## K<sub>2</sub>Hf<sub>2</sub>O<sub>5</sub> (space group Pnna)
ML-r2SCAN results
mean electron effective mass: 0.9 m_e

## Ba<sub>2</sub>CrSnO<sub>6</sub> (space group Fm-3m)
ML-r2SCAN+U results
mean electron effective mass: 5 m_e